# Machine-learning estimates for real and hypothetical materials

amorphous (HfO2)0.81(Ta2O5)0.107(Al2O3)0.083; ML-r2SCAN (remark: a learned potential made the glass); εs 17.8